Values estimated by a neural network for known or invented materials (not simulated directly):

* BaTiO3/BaZr0.75Sn0.25O3 on BaZr0.5Sn0.5O3(001): an ML model of a dielectric-dependent hybrid with spin–orbit coupling (remark: this method failed a lab check) E<sub>c</sub>(BaZr<sub>0.75</sub>Sn<sub>0.25</sub>O<sub>3</sub>) - E<sub>c</sub>(BaTiO<sub>3</sub>) 2.0 eV
* ScCoSe3 (space group Pnma): ML-r²SCAN effective mass of holes 0.8 m0